Surrogate-model predictions

Formula  Symmetry  Case  Theory  Result
monoclinic hafnia  P21/c  Ca replacing Hf next to Re replacing Hf  ML-HSE06 hybrid DFT  complex binding energy ((Ca(Hf)–Re(Hf))[+3] formed from Ca(Hf)[0] + Re(Hf)[+3], > 0 is attractive) 0.18 eV
β-silicon carbide  -  Sc replacing Si next to a Si vacancy  estimated HSE06 hybrid DFT  complex binding energy ((Sc(Si)–V(Si))[+1] formed from Sc(Si)[0] + V(Si)[+1], > 0 is attractive) 1.02 eV